Machine-learning estimates, not calculations

compound  symmetry  case  functional  result
zinc-blende ZnSe  F-43m  complex of a tin atom occupying a zinc site and a manganese interstitial  ML-HSE06  binding energy (positive if they attract) (Fermi level at the conduction band's bottom) 0.54 eV
BeO  P63mc  interstitial Br diffusion, wurtzite, charge +3  ML-HSE06  migration barrier 2.73 eV